Surrogate-model predictions

α-Al2O3 (R-3c), O on Al's site next to S on O's site
functional: ML-predicted HSE
binding energy (positive if they attract) (between neutral defects): 2.68 eV

alpha-GaN, C_i-Cd_Ga pair
functional: estimated HSE
binding energy (positive if they attract) (Cd_Ga(-1) + C_i(0) → Cd_Ga–C_i(-1)): 0.44 eV

cubic Y2O3, Ti_Y-P_O pair
functional: ML-HSE
binding energy (positive if they attract) (between neutral defects): 2.44 eV

alpha-quartz SiO2, K_i-Zn_Si pair
functional: ML-predicted HSE
binding energy (positive if they attract) (Fermi level at the conduction band's bottom): 0.24 eV

Si-I, Au_Si-Au_Si pair
functional: ML-estimated HSE
binding energy (positive if they attract) (Au_Si(0) + Au_Si(0) → Au_Si–Au_Si(0)): 1.57 eV

monoclinic Ga2O3, Ti_Ga-Ti_Ga pair
functional: ML-HSE
remark: shallow levels aren't counted
transition level above valence band (+1/0): 3.63 eV

ferroelectric orthorhombic HfO2, F_i-Si_Hf pair
functional: estimated HSE
remark: shallow levels aren't counted
transition level below conduction band (+1/0): 5.26 eV

4H-SiC (P63mc), Cl on Si's site next to In on C's site
functional: ML-HSE
binding energy (positive if they attract) (Cl_Si(+2) + In_C(0) → Cl_Si–In_C(+2)): 2.74 eV

wurtzite ZnO (P63mc), C on O's site next to interstitial H
functional: estimated HSE
remark: shallow levels aren't counted
transition level above valence band (+1/0): 1.02 eV

bixbyite In2O3 (Ia-3, no. 206), V_In-Ga_In pair
functional: ML-HSE
binding energy (positive if they attract) (Ga_In(0) + v_In(+2) → Ga_In–v_In(+2)): 0.45 eV

monoclinic ZrO2 (P21/c, no. 14), diffusion of interstitial germanium, monoclinic, +2 charge state
functional: ML-predicted r²SCAN
migration barrier: 2.91 eV

cubic GaP (F-43m, no. 216), diffusion of interstitial cobalt, zinc-blende, +1 charge state
functional: surrogate r²SCAN
migration barrier: 0.64 eV

hexagonal BN, Re_B-Cl_N pair
functional: ML-HSE
remark: shallow levels aren't counted
transition level below conduction band (+1/0): 1.99 eV

hexagonal Si3N4 (P63/m, no. 176), diffusion of interstitial rhenium, β-phase, neutral
functional: ML-estimated HSE
migration barrier: 0.9 eV

cubic SiGe (F-43m, no. 216), diffusion of interstitial cobalt, ordered zinc-blende, +3 charge state
functional: estimated HSE
migration barrier: 1.09 eV

monoclinic HfZrO4 (Pc, no. 7), Zr_Hf-P_O pair, an ordered alloy
functional: surrogate HSE
binding energy (positive if they attract) (between neutral defects): 0.26 eV

cubic ZnSe (F-43m, no. 216), vacancy-mediated tellurium diffusion on the selenium sublattice, zinc-blende, neutral
functional: ML-estimated r²SCAN
migration barrier: 2.31 eV